Surrogate-model predictions

beta-Ga2O3 (C2/m), C at an interstitial site paired with Sn substituting for Ga at nearest-neighbour distance by surrogate HSE06 (remark: shallow levels aren't counted) → position of the +3/+2 level above the VBM 2.06 eV
3C-SiC, 1NN complex of a single Sn atom replacing Si with the Au-on-C substitution by surrogate HSE06 (remark: shallow levels aren't counted) → energy of the 0/-1 transition above the valence band top 1.36 eV
2H-WSe2 (P63/mmc), complex of one P atom in place of a host Se atom and the Hf-on-W substitution at nearest-neighbour separation by estimated HSE06 (remark: shallow levels aren't counted) → 0/-1 charge-state transition energy above the VBM 0.31 eV
2H-WS2, complex of substitutional Mg on the W site and Mo at a site normally held by W at nearest-neighbour separation by ML-HSE06 (remark: shallow levels aren't counted) → thermodynamic -1/-2 level above the valence band 0.68 eV
zinc-blende GaAs, first-neighbour pair formed by Si at a site normally held by Ga and an extra N atom between lattice sites by surrogate HSE06 (remark: shallow levels aren't counted) → transition level above valence band (+1/0) 0.14 eV
beta-Si3N4, Al_Si-Zr_Si complex by estimated HSE06 (remark: shallow levels aren't counted) → transition level above valence band (-1/-2) 5.03 eV
diamond-cubic Ge (Fd3̄m), defect pair of a substitutional Pd atom and an interstitial vanadium atom by ML-estimated HSE06 hybrid DFT (remark: shallow levels aren't counted) → transition level above valence band (0/-1) 0.63 eV
HfO2 (Pca21), W occupying one Hf site adjacent to a single S atom replacing O by ML-predicted HSE06 (remark: shallow levels aren't counted) → transition level above valence band (+2/+1) 3.12 eV